Ta26W3Bi (space group P4/mmm, tetragonal) by ML-r2SCAN → shear modulus of elasticity 59 GPa
KCdF3 (space group R3c, rhombohedral) by ML-HSE06 → predicted energy gap 5.56 eV